Values estimated by a neural network for real and hypothetical materials (not first-principles results)

Compound  Method  Remark  Density (d) [g/cm³]
a-In18Se57S25  ML-r²SCAN+rVV10  a learned potential made the glass  4.34
amorphous 90.7HfO2·7.1P2O5·2.2Al2O3  ML-r²SCAN+rVV10  a learned potential made the glass  8.20
a-Ga27In18Si46Te9  ML-r²SCAN+rVV10  a learned potential made the glass  4.83
amorphous 64Nb2O5·36Lu2O3  ML-r²SCAN+rVV10  a learned potential made the glass  5.97
amorphous Ge18Sb4S55La23  ML-r²SCAN+rVV10  a learned potential made the glass  4.62
amorphous 52.9SiO2·17.6Y2O3·29.4HfO2  ML-r²SCAN+rVV10  a learned potential made the glass  5.00
amorphous Al40Ta38Ti22 oxide  ML-r²SCAN+rVV10  a learned potential made the glass  5.52
amorphous 43.3Al2O3·31.3ZnO·19.4CaO·6In2O3  ML-r²SCAN+rVV10  a learned potential made the glass  3.81
amorphous 39.9Al2O3·60.1SiO2  ML-r²SCAN+rVV10  a learned potential made the glass  2.69
Zn38Zr33Ti29 amorphous alloy  ML-r²SCAN  a learned potential made the glass  6.26
amorphous W69Al21Sb10 oxide  ML-r²SCAN+rVV10  a learned potential made the glass  5.10
a-Ge29Te49Se22  ML-r²SCAN+rVV10  a learned potential made the glass  5.04
amorphous 30.3Al2O3·59.2ZrO2·10.6La2O3  ML-r²SCAN+rVV10  a learned potential made the glass  4.81
a-Ge32Sb23Te45  ML-r²SCAN+rVV10  a learned potential made the glass  5.69
amorphous 18.3Al2O3·35.5ZnO·30.8ZrO2·15.4TiO2  ML-r²SCAN+rVV10  a learned potential made the glass  4.59
amorphous 47.1Bi2O3·44.1ZrO2·8.8TeO2  ML-r²SCAN+rVV10  a learned potential made the glass  7.37
Ni61P39 amorphous alloy  ML-r²SCAN  a learned potential made the glass  6.62
Ni70Ca30 amorphous alloy  ML-r²SCAN  a learned potential made the glass  5.36
amorphous Y69Sr31 oxynitride with 30% N  ML-r²SCAN+rVV10  a learned potential made the glass  4.78
Co66B19P15 amorphous alloy  ML-r²SCAN  a learned potential made the glass  7.73
a-Al0.91Si0.09O0.618N0.618  ML-r²SCAN+rVV10  a learned potential made the glass  3.09
amorphous Fe76Si15P9  ML-r²SCAN  a learned potential made the glass  6.94
amorphous Si73N11Li10Ca6 oxide  ML-r²SCAN+rVV10  a learned potential made the glass  2.43
Co91Hf9 amorphous alloy  ML-r²SCAN  a learned potential made the glass  9.85
amorphous Cu36Pt45Si7Y12  ML-r²SCAN  a learned potential made the glass  12.56
amorphous 67MgO·33HfO2  ML-r²SCAN+rVV10  a learned potential made the glass  5.82
a-Si0.76La0.24O0.513N0.912  ML-r²SCAN+rVV10  a learned potential made the glass  3.99
amorphous Hf74Si26 oxynitride with 29% N  ML-r²SCAN+rVV10  a learned potential made the glass  8.08
amorphous 65.2SnO2·26.1ZnO·8.7Ga2O3  ML-r²SCAN+rVV10  a learned potential made the glass  6.26
amorphous 64.5P2O5·22.4Y2O3·13.1HfO2  ML-r²SCAN+rVV10  a learned potential made the glass  3.46
amorphous 57.9SiO2·17.1B2O3·14.5Al2O3·10.5TiO2  ML-r²SCAN+rVV10  a learned potential made the glass  2.35
W64Ti36 amorphous alloy  ML-r²SCAN  a learned potential made the glass  13.75